ML-HSE06 + SOC predicts that the AlSb/CdSSe (93.75% Se) interface grown on ZnTe(001) (remark: this method failed a lab check) has a valence band step from CdS₀.₀₆₂₅Se₀.₉₃₇₅ to AlSb of 1.21 eV.